According to ML-r2SCAN+rVV10, hexagonal Mg(0001)/C15 YNi2(110) (remark: this method failed a lab check) has a work of separation of 2.5 J/m².

According to ML-r2SCAN+rVV10, P21/m NbSe3(001) on Pca21 ZrO2(210) (remark: this method failed a lab check) has a work of separation of 0.6 J/m².

According to ML-r2SCAN+rVV10, antifluorite K2Te(110)/hexagonal MoTe2(0001) (remark: this method failed a lab check) has a work of separation of 0.2 J/m².

At the ML-r2SCAN+rVV10 level, Pm-3m NdZn(100) on Pnma CaSnO3(001), fit 2 (remark: this method failed a lab check) shows a work of separation of 3.3 J/m².

At the ML-r2SCAN+rVV10 level, cubic SrO(100)/cubic ZnSe(100) (remark: this method failed a lab check) shows a work of separation of 0.9 J/m².

According to ML-r2SCAN+rVV10, antifluorite Li2O(111)/hexagonal K3P(0001), lattice match 2 (remark: this method failed a lab check) has a work of separation of 0.2 J/m².

At the ML-r2SCAN+rVV10 level, tetragonal BiOCl(001)/cubic CdTe(110) (remark: this method failed a lab check) shows a work of separation of 0.2 J/m².

At the ML-r2SCAN+rVV10 level, monoclinic LuNbO4(010)/trigonal TiS2(0001) (remark: this method failed a lab check) shows a work of separation of 0.3 J/m².

At the ML-r2SCAN+rVV10 level, cubic NaCl(100)/cubic BaSnO3(100) (remark: this method failed a lab check) shows a work of separation of 0.9 J/m².

At the ML-r2SCAN+rVV10 level, F-43m GaAs(111)B on R-3m KErS2(10-14) (remark: this method failed a lab check) shows a work of separation of 0.8 J/m².

According to ML-r2SCAN+rVV10, I4/mcm Zr2Si(001) on I-42m Cu2WS4(001) (remark: this method failed a lab check) has a work of separation of 2.4 J/m².

According to ML-r2SCAN+rVV10, cubic MgAl2O4(110)/cubic HoTe(100) (remark: this method failed a lab check) has a work of separation of 1.3 J/m².

At the ML-r2SCAN+rVV10 level, P2/c InNbO4(010) on Pn-3m SiC2N4(111) (remark: this method failed a lab check) shows a work of separation of 1.0 J/m².

At the ML-r2SCAN+rVV10 level, fcc Cu(100)/tetragonal BaO2(001) (remark: this method failed a lab check) shows a work of separation of 1.5 J/m².

According to ML-r2SCAN+rVV10, hexagonal Ti2AlC(0001)/hexagonal WSe2(0001) (remark: this method failed a lab check) has a work of separation of 1.8 J/m².

According to ML-r2SCAN+rVV10, cubic SrMg(100)/rhombohedral LiPb(01-12) (remark: this method failed a lab check) has a work of separation of 1.3 J/m².

At the ML-r2SCAN+rVV10 level, chalcopyrite CuAlTe2(110)/rock-salt NaI(100) (remark: this method failed a lab check) shows a work of separation of 0.2 J/m².

At the ML-r2SCAN+rVV10 level, bcc Ta(110)/tetragonal Si3Ge(110) [diamond structure (100)] (remark: this method failed a lab check) shows a work of separation of 3.7 J/m².

At the ML-r2SCAN+rVV10 level, tetragonal InGaP2(100) [zincblende (110)]/cubic C(110) (remark: this method failed a lab check) shows a work of separation of 2.8 J/m².

At the ML-r2SCAN+rVV10 level, cubic InSb(110)/rock-salt LaBi(100) (remark: this method failed a lab check) shows a work of separation of 0.7 J/m².

At the ML-r2SCAN+rVV10 level, P213 CoSi(100) on Fm-3m K2PdCl6(100) (remark: this method failed a lab check) shows a work of separation of 0.6 J/m².

At the ML-r2SCAN+rVV10 level, Fm-3m SrS(100) on I4/mmm In(001) (remark: this method failed a lab check) shows a work of separation of 0.6 J/m².

At the ML-r2SCAN+rVV10 level, trigonal MgCl2(0001)/tetragonal AlInAs2(112) [zincblende (110)] (remark: this method failed a lab check) shows a work of separation of 0.2 J/m².

At the ML-r2SCAN+rVV10 level, rhombohedral SrCN2(01-12)/tetragonal AcOCl(001) (remark: this method failed a lab check) shows a work of separation of 0.4 J/m².

At the ML-r2SCAN+rVV10 level, cubic LaAlO3(110)/cubic Gd2O3(110) (remark: this method failed a lab check) shows a work of separation of 1.7 J/m².

According to ML-r2SCAN+rVV10, Pmc21 ScAlN2(010) [wurtzite (10-10)] on P4/nmm NaMgAs(001) (remark: this method failed a lab check) has a work of separation of 0.9 J/m².

At the ML-r2SCAN+rVV10 level, orthorhombic NiFe2O4(100) [spinel (110)]/BaCoO2(01-12) [P3121] (remark: this method failed a lab check) shows a work of separation of 2.2 J/m².

According to ML-r2SCAN+rVV10, Pbca HfO2(010) on C2/c V2Se9(110) (remark: this method failed a lab check) has a work of separation of 0.8 J/m².

At the ML-r2SCAN+rVV10 level, R-3m Sb2Te3(0001) on P4/mcc TaTe4(100) (remark: this method failed a lab check) shows a work of separation of 0.3 J/m².

According to ML-r2SCAN+rVV10, pyrite-type PtAs2(110)/cubic AlP(110) (remark: this method failed a lab check) has a work of separation of 1.6 J/m².

At the ML-r2SCAN+rVV10 level, cubic TiRu(110)/tetragonal MoO2(101) (remark: this method failed a lab check) shows a work of separation of 3.8 J/m².

According to ML-r2SCAN+rVV10, tetragonal CoPt(001)/tetragonal CuGaS2(110) (remark: this method failed a lab check) has a work of separation of 2.1 J/m².